formula & method & remark & result \\
\hline
Hg0.25Zn0.75S0.5Te0.5/Si0.75Ge0.25 on GaAs(110) & ML-HSE06 + SOC & this method failed a lab check & conduction band offset of Si$_{0.75}$Ge$_{0.25}$ with respect to Hg$_{0.25}$Zn$_{0.75}$S$_{0.5}$Te$_{0.5}$ -0.14 eV \\
Ga$_{0.4375}$Al$_{0.5625}$Sb/In$_{0.6875}$Al$_{0.1875}$Ga$_{0.125}$As heterojunction, pseudomorphic on GaSb(001) & ML-HSE06 + SOC & this method failed a lab check & valence band offset of Al$_{0.5625}$Ga$_{0.4375}$Sb with respect to In$_{0.6875}$Al$_{0.1875}$Ga$_{0.125}$As 0.35 eV \\